Surrogate-model predictions (not first-principles results).

Formula & Space group & System & Functional & Remark & Result \\
\hline
a-Ge28Te28S44 (at.%) & - & - & ML-r2SCAN with HSE06's shift & a learned potential made the glass; this method failed a lab check & estimated Tauc band gap 1.09 eV \\
AgNbO(SeO3)2 & Cmcm & (331) surface & ML-r²SCAN & - & E_vac − E_VBM 5.72 eV \\
RaAg2O2 & I41/amd, #141 & neutral oxygen vacancy, at the O-rich extreme & ML-r²SCAN & - & energy of formation 2.92 eV \\
Cs12Zn17CaS24 & C2, #5 & - & ML-r²SCAN & - & optical dielectric constant calculated with r2SCAN 4.31 \\
Y5Co3NiAu2 & P-1, #2 & - & ML-r²SCAN & - & plasma energy ħω_p 1.99 eV \\
Ru & P63/mmc, #194 & single platinum impurity atom & ML-r²SCAN & - & E_sol relative to the pure solute element 0.10 eV \\
KAsO2F2 & Pnma, #62 & - & ML-GW (G0W0 from r2SCAN) & - & estimated energy gap 8.12 eV \\
Zn2Cu39Au4 & C2/m, #12 & (001) surface plane & ML-r²SCAN & - & E_vac − EF 4.62 eV \\
hexagonal lithium peroxide (0001)/orthorhombic antimony trisulfide (100) stack & - & - & ML-r2SCAN+rVV10 & this method failed a lab check & W_sep 0.33 J m-2 \\
Er7O9F3 & P-4n2, #118 & - & ML-r²SCAN & - & enthalpy of formation -3.92 eV/atom \\
iron(110)/ML antimony telluride & - & - & ML-r2SCAN+rVV10 with HSE06 band edges & this method failed a lab check & φBn -0.25 eV \\
KBrO3 & P21/m, #11 & - & ML-r²SCAN & without LO-TO splitting & highest Γ-point phonon frequency 843 cm^-1 \\